Output of a DFT surrogate for materials that may not exist (not calculations):

Crystal, Symmetry, Method, WF [eV]
Ti6PtC4(0 0 1) slab, Cmcm, ML-r2SCAN, 3.8